{"compound": "FeAl2S4", "space_group": "#121", "system": "at 300 K", "method": "ML-r²SCAN", "phonon thermal conductivity of the isotopically pure crystal [W/(m·K)]": 15.3}
{"compound": "Ag2Al2Te3Se", "space_group": "C2", "system": "at 300 K", "method": "ML-r²SCAN+rVV10", "phonon thermal conductivity of the isotopically pure crystal [W/(m·K)]": 1.02}
{"compound": "InRhO2(OH)2", "space_group": "Pm", "system": "at 300 K", "method": "ML-r²SCAN", "phonon thermal conductivity of the isotopically pure crystal [W/(m·K)]": 24.9}
{"compound": "Li4Te2P8O25", "space_group": "#8", "system": "at 300 K", "method": "ML-r²SCAN", "phonon thermal conductivity of the isotopically pure crystal [W/(m·K)]": 1.64}